ML estimates for known or invented materials

When a (107) slab of tetragonal NaErO2 [#141] (from the bulk band edges) is calculated with ML-DFT-HSE06 (remark: 4f levels left out), the valence band maximum below the vacuum level is 5.65 eV.